Estimates for ideal, clean interfaces

Task: estimate the ML-estimated r2SCAN+rVV10 result for Nb2AlC(0001) on a Mo2C(101) substrate.
Answer: interfacial work of separation 4.94 J/m²

Q: What does ML-estimated r2SCAN+rVV10 give for MnPt(110) on a KErTe2(10-14) substrate (remark: this method failed a lab check: work of separation)?
A: The interfacial work of separation is 1.32 J/m².